Machine-learning estimates, not calculations

## β-Ga2O3, Ta on Ga's site next to interstitial Cl
ML-estimated HSE06 results
binding energy when E_F lies at mid-gap: -0.43 eV

## zinc-blende ZnSe, single La atom replacing Zn directly beside Cu at an interstitial site
ML-HSE06 results
defect-pair binding energy for La_Zn(+1) + Cu_i(+1) → La_Zn–Cu_i(+2): -0.18 eV

## monoclinic ZrO2 (space group P21/c), nearest-neighbour configuration of the Mo-on-Zr substitution and O at an interstitial site
estimated HSE06 results
remark: shallow levels aren't counted
ε(+3/+2) − E_V: 0.59 eV

## zinc-blende ZnTe, Mo on Zn's site next to interstitial H
ML-estimated HSE06 results
remark: shallow levels aren't counted
energy of the +1/-1 transition above the valence band top: 1.14 eV

## alpha-Ge, Sb on Ge's site next to interstitial N
estimated HSE06 results
energy gain upon Sb_Ge(+1) + N_i(-1) → Sb_Ge–N_i(0): 0.57 eV

## wurtzite GaN (space group P63mc), As replacing a N atom next to a F atom at an interstitial site
surrogate HSE06 results
reaction energy gain for As_N(+1) + F_i(+1) → As_N–F_i(+2): 1.42 eV

## wurtzite AlN, nearest-neighbor pair of a missing N atom and a Te_N substitution
estimated HSE06 results
remark: shallow levels aren't counted
+4/+3 charge-state transition energy above the VBM: 0.4 eV

## SiGe, ordered as zinc blende (the real alloy is random), Mg in place of one Ge atom next to a Ni_i interstitial
ML-estimated HSE06 results
binding energy of the pair in charge state 0: 1.16 eV

## hafnon, HfSiO4, single Ge atom replacing Si adjacent to one As atom in place of a host Hf atom
ML-estimated HSE06 results
fixed-charge binding energy for As_Hf(-1) + Ge_Si(0) → As_Hf–Ge_Si(-1): 0.27 eV

## HfZrO4 (space group Pc), Be on the Hf site paired with substitutional Li on the Hf sublattice, an ordered alloy
ML-predicted HSE06 results
complex binding energy for total charge -2: 1.31 eV

## molybdenite (MoS2) (space group P63/mmc), aluminum atom occupying a molybdenum site next to iron on the molybdenum site
ML-HSE06 results
remark: shallow levels aren't counted
transition level below conduction band (-2/-3): 0.31 eV

## InGaZnO4 (space group P2/m), aluminum on the zinc site paired with lithium in place of one indium atom, an ordered alloy
estimated HSE06 results
binding energy (positive if they attract) (Al_Zn(+1) + Li_In(-1) → Al_Zn–Li_In(0)): 0.44 eV

## ferroelectric orthorhombic HfO2, W substituting for Hf directly beside one Sc atom in place of a host Hf atom
ML-HSE06 results
remark: shallow levels aren't counted
transition level for +1/0 relative to the VBM: 3.18 eV

## zinc-blende GaAs (space group F-43m), Ti atom occupying a Ga site paired with a Ga vacancy
ML-estimated HSE06 results
remark: shallow levels aren't counted
ε(-2/-3) referenced to the valence band edge: 1.33 eV

## cubic diamond (C), substitutional vanadium atom paired with a F interstitial
ML-HSE06 results
binding energy (positive if they attract) (vanadium_C(+1) + F_i(-1) → vanadium_C–F_i(0)): 2.28 eV

## α-Al2O3, interstitial Cu next to interstitial Cu
ML-HSE06 results
reaction energy gain for Cu_i(+2) + Cu_i(+2) → Cu_i–Cu_i(+4): -1 eV

## silicon, interstitial F next to interstitial H
ML-predicted HSE06 results
binding energy (positive if they attract) (F_i(+1) + H_i(-1) → F_i–H_i(0)): 1.57 eV

## Ru (space group P63/mmc), chromium hopping via vacancies, hcp, on Ru's site, paired with a vacancy of Ru
estimated r2SCAN results
migration enthalpy: 2.19 eV

## TaN (space group P-6m2), vacancy-mediated As diffusion, WC-type, on Ta's site, paired with a vacancy of Ta
ML-predicted r2SCAN results
migration barrier: 3.21 eV

## zinc-blende GaP, mobile interstitial Zr, q = 0
ML-estimated r2SCAN results
energy barrier for diffusion (excluding formation): 1.68 eV

## α-quartz SiO2, Ga_Si substitutional defect with the P-on-O substitution as its nearest neighbour
ML-predicted HSE06 results
complex binding energy, Ga_Si(-1) + P_O(+1) → Ga_Si–P_O(0): 2.07 eV

## rhombohedral LaAlO3, Co in interstitial configuration carrying total charge +1
ML-predicted r2SCAN results
migration enthalpy: 1.93 eV

## fluorite CaF2, Mg_Ca substitutional defect as a nearest neighbour of an extra Li atom between lattice sites
ML-HSE06 results
binding energy associated with Mg_Ca(0) + Li_i(-1) → Mg_Ca–Li_i(-1): 0.72 eV

## α-SnO (space group P4/nmm), nearest-neighbour pair of F on the O sublattice and one Sc atom in place of a host Sn atom
ML-HSE06 results
binding energy with the Fermi level at the valence band's top: -0.05 eV